Q: What does ML-r²SCAN+U give for Ra14Fe14O39 (P1)?
A: The hole density of states mass is 7.0 m_e.